A fitted model's guesses for known or invented materials (not first-principles results)

We ran ML-r2SCAN on Mg3As8Au21 (P321, no. 150) and found that its stiffness coefficient c12 is 94 GPa.

When Y8Ga15Cu6Ru2 (Cmcm, no. 63) is calculated with ML-r2SCAN, the stiffness coefficient c12 is 63 GPa.